Values estimated by a neural network for known or invented materials

Calculations on CsGeO₂N₅ in C2/c with ML-r²SCAN yield a mean electron effective mass of 2.34 m_e.